Surrogate-model predictions

monoclinic hafnia in P2₁/c, sodium interstitial complexed with a tellurium-for-oxygen substitution | ML-predicted HSE06 (remark: shallow levels aren't counted) | (+3/+5) level relative to the valence band maximum: 1.11 eV
silicon-I, cobalt interstitial complexed with a substitutional carbon impurity | ML-estimated HSE06 | binding energy of the complex (Fermi energy at the conduction band edge, isolated defects minus complex): 0.08 eV
zircon-type hafnium orthosilicate, Mnᵢ diffusion, 2+ charge state | ML-predicted HSE06 | migration barrier: 0.48 eV
4H-silicon carbide, tungsten-for-silicon substitution complexed with a tin-for-carbon substitution | ML-estimated HSE06 | binding energy of the complex (Fermi energy at mid-gap, isolated defects minus complex): 0.77 eV
wurtzite GaN in P63mc, Na on Ga's site next to P on N's site | surrogate HSE06 (remark: shallow levels aren't counted) | (-1/0) level relative to the valence band maximum: 1.18 eV
rutile stannic oxide, vacancy-mediated iron diffusion on the tin sublattice, neutral charge state | ML-HSE06 | migration barrier: 3.31 eV
zircon-type ZrSiO₄, tantalum-for-zirconium substitution complexed with a bromine-for-oxygen substitution | ML-estimated HSE06 | binding energy of the complex (neutral defects, isolated defects minus complex): 1.04 eV
quartz (silicon dioxide) in P3₂21, copper interstitial complexed with an iron-for-silicon substitution | ML-HSE06 (remark: shallow levels aren't counted) | (-2/0) level relative to the valence band maximum: 6.74 eV
beta-Si3N4 in P63/m, Ca on Si's site next to Li on Si's site | surrogate HSE06 (remark: shallow levels aren't counted) | (0/+1) level relative to the valence band maximum: 0.4 eV
cubic cerium dioxide, magnesium-for-cerium substitution complexed with a beryllium-for-cerium substitution | ML-estimated HSE06 (remark: shallow levels aren't counted) | (+1/+2) level relative to the valence band maximum: 0.61 eV
diamond-cubic germanium in Fd3̄m, sodium interstitial complexed with a substitutional nitrogen impurity | ML-predicted HSE06 | binding energy of the complex (Fermi energy at the conduction band edge, isolated defects minus complex): 0.91 eV
HfZrO4 in Pc, Mn on Hf's site next to W on Zr's site, an ordered alloy | ML-predicted HSE06 | binding energy of the complex (Mn(Hf) (q = -2) + W(Zr) (q = +1) -> (Mn(Hf)-W(Zr)) (q = -1), isolated defects minus complex): 0.66 eV